Approximate values from a learned model for known or invented materials

ML-r2SCAN meta-GGA gives the zirconium tin sulfide ZrSnS2 (P6_3/mmc) an atomisation energy per atom of 4.93 eV atom⁻¹.